Learned estimates of DFT results for real and hypothetical materials (not first-principles results):

C₁₆Hf₉Rh₄Y₃ (#146), (112̄3) facet; ML-r2SCAN; work function 3.68 eV
Rb2BeSiO4 (F-43m), Ba on Rb's site; an ML model of the study of a defect (r²SCAN, against HSE06's band edges, with one trapped carrier's self-interaction removed) (remark: further charges may be stable); defect's formation energy in mid-gap, under the growth that favours it 0.26 eV
MgFeRhO4 (Imma); ML-r²SCAN+U and HSE06; static permittivity 10.9
Ag₂GeMgS₄ (#31), neutral missing Ge atom, Ge-rich growth conditions; ML-r2SCAN; defect formation energy 4.17 eV
B₆Ca₆O₁₈ScY (#14); ML-r2SCAN (remark: without LO-TO splitting); top optical phonon 1366 cm⁻¹
Rh5Ga2Ge (Pbam); ML-r²SCAN, from the Fermi surface; mean plasma frequency 2.65 eV
Li₇Se₂Si (#194); ML-r2SCAN; shear modulus 26.2 GPa
monolayer BiOBr on Ta2Se; ML-r²SCAN+rVV10; unrelaxed work of separation 0.27 J/m²
CaAl2Se4 (P-62m); ML-r2SCAN; bulk modulus 35.2 GPa
Fe₂GaN (#194); ML-r2SCAN; resistivity at 300 K 60 μΩ cm
Al₄Cr₄In₄Yb (#139); ML-r2SCAN; bulk modulus 74 GPa
L12 AlPt₃, one aluminum and one platinum atom with their lattice sites swapped, charge: 0; ML-r2SCAN; energy to exchange two nearby atoms 1.68 eV